{"compound": "C6H10CaCl4N2", "space_group": "P21/c, no. 14", "method": "ML-r2SCAN+rVV10", "valence-band hole effective mass [m₀]": 5.3}
{"compound": "O10 Te2 W1 Y2", "space_group": "Pmmm, no. 47", "method": "ML-r2SCAN+rVV10", "valence-band hole effective mass [m₀]": 2.65}
{"compound": "C13H19N3Ir2", "space_group": "P-1, no. 2", "method": "ML-r2SCAN+rVV10", "valence-band hole effective mass [m₀]": 8.1}
{"compound": "YPtAlO5", "space_group": "Pbam", "method": "ML-r²SCAN", "valence-band hole effective mass [m₀]": 2.19}